ML estimates for known or invented materials (not simulated directly)

| compound | theory | remark | n-SBH [eV] |
|---|---|---|---|
| Nb3Au2 on ZnO(0001) | ML-r2SCAN with HSE06 band edges | this method failed a lab check | -0.7 |
| Hf4CuSi4 on BeTe (001) | ML-r2SCAN with HSE06 band edges | this method failed a lab check | 1.7 |
| CrB2 on Ge (100) | ML-r2SCAN with HSE06 band edges | this method failed a lab check | 0.6 |
| InP3 on InP (100) | ML-r2SCAN with HSE06 band edges | this method failed a lab check | 0.4 |
| LaPb3 on Ge(111) | ML-r2SCAN with HSE06 band edges | this method failed a lab check | 0.4 |
| Ta5B6 on ZnO (000-1) | ML-r2SCAN with HSE06 band edges | this method failed a lab check | 0.1 |
| Zr5Ge3 on Si (110) | ML-r2SCAN with HSE06 band edges | this method failed a lab check | 0.3 |
| ErSb on SiGe (110) | ML-r2SCAN with HSE06 band edges | this method failed a lab check; 4f levels left out | 0.7 |
| TiZn3 on AlN (10-10) | ML-r2SCAN with HSE06 band edges | this method failed a lab check | 2.5 |
| Ir on 3C-SiC (110) | ML-r2SCAN with HSE06 band edges | this method failed a lab check | 0.8 |
| V2C on Si(110) | ML-r2SCAN with HSE06 band edges | this method failed a lab check | 0.5 |
| YSn3 on diamond (100) | ML-r2SCAN with HSE06 band edges | this method failed a lab check | 4.4 |